These calculated values have been blurred a little, so none is exact.

For vacancy-assisted diffusion of substitutional Mn on Al sites in fcc Al (Fm-3m, no. 225), the approximate r2SCAN impurity-vacancy binding energy (positive for attraction) is 0.02 eV.
Going by approximate r2SCAN, the impurity-vacancy binding energy (positive for attraction) for vacancy-assisted diffusion of substitutional Pt on Ag sites in fcc Ag (Fm-3m, no. 225) should be 0.0 eV.
We consider Cu migration by the vacancy mechanism in Ag (Fm-3m, fcc, on Ag's site, paired with a vacancy of Ag), for which the approximate r2SCAN impurity-vacancy binding energy (positive for attraction) is 0.05 eV.
The approximate r2SCAN prediction for the impurity-vacancy binding energy (positive for attraction) of vacancy-assisted diffusion of substitutional Ga on Ir sites in fcc Ir (Fm-3m, no. 225) is about 0.16 eV.
